ML-r²SCAN with HSE06 band edges gives a vacant Cu site in copper zinc indium sulfide (CuZn2InS4) [I-42m, tetragonal] (in the growth that favours it most) (remark: further charges may be stable) a midgap formation energy of 0.13 eV. ML-r²SCAN with HSE06 band edges predicts that N at the O position in strontium lanthanum indium oxide (SrLaInO4) [Pca2_1, orthorhombic] (in the growth that favours it most) (remark: further charges may be stable) has a midgap formation energy of 2.55 eV. an ML model of the study of a defect (r²SCAN, against HSE06's band edges) gives Ag at the Al position in sodium aluminum tin antimonide (NaAlSn2Sb4) [I-4, tetragonal] (remark: further charges may be stable) a ΔHf of the defect at EF = E_VBM + Eg/2 in its most favorable growth limit of 1.06 eV. ML-r²SCAN with HSE06 band edges predicts that Zr at the La position in Mo4La3O16Br [P-1, triclinic] (in the growth that favours it most) (remark: further charges may be stable) has a midgap formation energy of 1.16 eV. ML-r²SCAN with HSE06 band edges gives H at an interstitial site in gallium aluminum phosphide (GaAlP2) [P-4m2, tetragonal] (in the growth that favours it most) (remark: further charges may be stable) a midgap formation energy of 2.11 eV. ML-r²SCAN+rVV10 with HSE06 band edges gives a N-on-Be antisite in beryllium zirconium nitride (Be4ZrN4) [P2/c, monoclinic] (in the growth that favours it most) (remark: further charges may be stable) a midgap formation energy of 4.90 eV. ML-r²SCAN with HSE06 band edges gives S at the F position in IrCs2O2F4 [C2/m, monoclinic] (in the growth that favours it most) (remark: further charges may be stable) a midgap formation energy of 3.47 eV. an ML model of the study of a defect (r²SCAN, against HSE06's band edges) predicts that H at an interstitial site in Pb3Ge2Se6 [R-3c, rhombohedral] (remark: further charges may be stable) has a ΔHf of the defect at EF = E_VBM + Eg/2 in its most favorable growth limit of 1.12 eV.